Surrogate-model predictions

crystal, theory, remark, work of separation W_sep [J/m2]
Cmc2_1 tungsten diphosphide (010) deposited on Pa-3 palladium diarsenide (100), ML-r²SCAN+rVV10, -, 1.4
P-4m2 Si3Ge(110) [diamond structure (100)] deposited on I4_1/a strontium tungstate (001), ML-r²SCAN+rVV10, -, 1.4
Pm-3m PdCu3(111) on R-3c LaAlO3(10-11), ML-r²SCAN+rVV10, this method failed a lab check: work of separation, 1.1
P6/mmm titanium diboride (0001) deposited on P2_12_12_1 germanium difluoride (101), ML-r²SCAN+rVV10, this method failed a lab check: work of separation, 3.3
Pbcn ditungsten carbide (101) deposited on I4/mcm cobalt distannide (100), ML-r²SCAN+rVV10, -, 2.9
Fm-3m silver(110) deposited on Im-3m chromium(100), ML-r²SCAN+rVV10, -, 2.4
Pm-3m BaNbO3(100) on Pm-3m YPd3(100), ML-r²SCAN+rVV10, -, 2.7
P4/mmm CuAu(001) deposited on Fm-3m Co2MnSn(100), ML-r²SCAN+rVV10, -, 4.2